These calculated values have been blurred a little, so none is exact

formula, case, functional, remark, result
ferroelectric orthorhombic HfO2, C_O-Y_Hf complex, approximate HSE06, -, pair binding energy at total charge -1 -0.19 eV
3C-SiC, "Co(i) in the +1 charge state, unpaired electrons: 2", approximate HSE06, -, hopping barrier for long-range diffusion (in all three dimensions) 2.05 eV
corundum (Al2O3), C on Al's site next to interstitial O, approximate HSE06, C_Al–O_i(-7) is lower with its parts further apart; the host may rearrange around C_Al–O_i(-7); some electrons of C_Al–O_i(-7) may be the host's own; C_Al–O_i(-7) may not be converged; the host may rearrange around C_Al(-3), binding energy for C_Al(-3) + O_i(-2) + 2 e⁻ → C_Al–O_i(-7) 0.85 eV